ML estimates for materials that may not exist (not first-principles results).

According to ML-DFT-r2SCAN, a (0001)-oriented surface of Zr3C4Se (P-6m2) has a work function of 5.4 eV.
According to an ML model of the study of adsorption in HSE06 (starting from r2SCAN's structures), a (010)-oriented surface of ZnTa2O6 (P-1) has an adsorption energy of S by HSE06 of 1.4 eV.
According to ML-HSE06 + SOC, In0.3125Ga0.6875As/Al0.5625Ga0.4375As on AlAs(110) (remark: this method failed a lab check) has an electron barrier from the first layer into the second of 0.6 eV.
At the ML-r2SCAN+rVV10 level, double-layer Hf3Se2 (remark: this method failed a lab check) shows a work of separation of 0.50 J/m².
At the ML-r2SCAN+rVV10 level, the (120) surface of Y5S4Br (I4/m) shows a work function of 2.5 eV.
At the ML-r2SCAN+rVV10 level, a-Te0.49Pb0.28Si0.18Hf0.05O0.93N0.52 (remark: a learned potential made the glass) shows a Young's modulus of 50 GPa.
According to ML-DFT-PBEsol, Sc4Ti4Al3In2Cu9 (Pm-3m) has an energy of formation of -0.3 eV per atom.
According to ML-DFT-r2SCAN, a (100)-oriented surface of Ge16O31 (Fmm2) has a surface energy of 1.0 J/m².
At the ML-r2SCAN+rVV10 level, double-layer Ti2SbTe2 (remark: this method failed a lab check) shows a work of separation of 0.38 J/m².
According to ML-DFT-HSE06, C14H16N2O (P-1) has an estimated band gap of 3.8 eV.
At the ML-DFT-r2SCAN level, CrHf2C3 (P4/nmm) shows a bulk modulus of 251 GPa.
At the ML-r2SCAN+rVV10 level, F-43m AlP(111)A on P4/mbm V3B2(110) (remark: this method failed a lab check) shows a work of separation of 3.6 J/m².
According to ML-DFT-HSE06, Tl2CoSe2 (Ibam) has an estimated band gap of 1.2 eV.
At the ML-DFT-r2SCAN level, the (010) surface of CaB2TeO6 (P-1) shows a surface energy of 0.5 J/m².
At the ML-r2SCAN+rVV10 level, a (110)-oriented surface of CdSe (F-43m) shows a surface energy of 0.5 J/m².
According to ML-DFT-r2SCAN, MnPSe (Pnma) has an estimated band gap of 0.0 eV.
At the ML-DFT (LDA) level, V6Rh7O7 (R3) shows a shear modulus of 103 GPa.
At the ML-DFT-r2SCAN level, the (10-10) surface of RbGd4ThO2Te2 (P-3m1) shows a work function of 2.8 eV.
At the ML-r2SCAN on a learned potential's paths level, silver vacancy migration in AgZn2GaTe4 (I-42m) (ion charge: 1, path: the easiest) shows a migration barrier of 1.2 eV.
According to ML-r2SCAN with HSE06's shift, a-(La2O3)0.682(Sc2O3)0.187(SiO2)0.131 (remark: a learned potential made the glass; this method failed a lab check) has an estimated Tauc gap of 5.1 eV.
At the ML-r2SCAN+rVV10 level, Pnma PdSi(111) on R-3m RbLuSe2(10-14) (remark: this method failed a lab check) shows a work of separation of 0.9 J/m².
According to ML-r2SCAN+rVV10, a-(TiO2)0.71(BaO)0.29 (remark: a learned potential made the glass) has a formation energy of -3.4 eV/atom.
At the ML-DFT-r2SCAN level, a-Y43As26Se31 (at.%) (remark: a learned potential made the glass) shows a static dielectric constant of 19.
According to ML-r2SCAN+rVV10, InAs(110) on cubic GeTe(110), coincidence cell 3 (remark: this method failed a lab check) has a work of separation of 0.8 J/m².